Surrogate-model predictions for materials that may not exist (not simulated directly).

monoclinic Sr₆RuPd₃ in P2₁/c, monoclinic by ML-DFT-r2SCAN -> resistivity times mean free path 46.9 ×10⁻¹⁶ Ω m²
LaNi2Al5 in Immm by ML-DFT-r2SCAN -> resistivity times mean free path 15.6 ×10⁻¹⁶ Ω m²
tetragonal Sr₂Pb₃ in P4/mbm, tetragonal by ML-DFT-r2SCAN -> resistivity times mean free path 22.7 ×10⁻¹⁶ Ω m²
orthorhombic ZrIn₃ in Pmmn, orthorhombic by ML-DFT-r2SCAN -> resistivity times mean free path 20.5 ×10⁻¹⁶ Ω m²